# Estimates from a network trained on simulations for real and hypothetical materials

With ML-r2SCAN+rVV10 with HSE06 band edges, we obtain for the rhombohedral bismuth triiodide (0001)/tetragonal hafnium oxide (001) heterojunction a valence band offset E_v(BiI3) − E_v(HfO2) of 2.02 eV.